crystal	symmetry	case	method	remark	result
a-HfSiO4–crystalline V3Sc interface, interfacial oxygen 2 nm⁻²	-	-	ML-DFT (r2SCAN)	a learned potential made the glass	unrelaxed work of separation 2.90 J/m²
monoclinic ordered Sn0.5Ge0.5Te	Pm, no. 6	-	ML-r²SCAN+rVV10	-	mean lattice thermal conductivity with one isotope of each element at 300 K by the Boltzmann equation in r2SCAN 2.37 W/(m K)
Y3Al on amorphous HfO2 with 4.5 O/nm² between them	-	-	ML-DFT (r2SCAN)	a learned potential made the glass	unrelaxed work of separation 3.80 J/m²
SrZn2TeO6	C2/c	Sr migration by the vacancy mechanism, charge: 2, path: the easiest	ML-HSE06 on a learned potential's paths	-	migration barrier 1.91 eV
monoclinic SrSi7N10	Pc, no. 7	substitutional La impurity at the Sr site, under the most favorable growth conditions for the defect	ML-r²SCAN with HSE06 band edges	further charges may be stable	formation energy with Fermi level in mid gap 0.39 eV
amorphous Ge6As10Ga84	-	-	ML-r²SCAN+D3	a learned potential made the glass	formation energy -0.50 eV/atom
orthorhombic NiGe (001)/rhombohedral LaAlO3 (10-14)	-	-	ML-r²SCAN+rVV10 with HSE06 band edges	this method failed a lab check	electron barrier 1.40 eV
InGaAs (In fraction 0.25)/InGaAs (In fraction 0.4375) on a (001) GaAs substrate	-	-	ML-HSE06 + SOC	this method failed a lab check	hole barrier from the first layer into the second -0.06 eV